Rough figures, taken from calculations and perturbed at random

Ti substituting for Hf directly beside the O monovacancy in m-HfO2 was studied in approximate HSE06, where its binding energy (positive if they attract) (between neutral defects) equals 1.42 eV.